Formula & Symmetry & Functional & Clamped-ion polarisability [Å³ per formula unit] \\
\hline
O24Sn3V6W & #146 & ML-HSE06 & 52.9 \\
Al2HfO6Sr & #167 & ML-r2SCAN & 12.9 \\
GeHC2 & P3m1 & ML-r2SCAN & 7.1 \\
BaCl4Rb2 & #62 & ML-HSE06 & 18.5 \\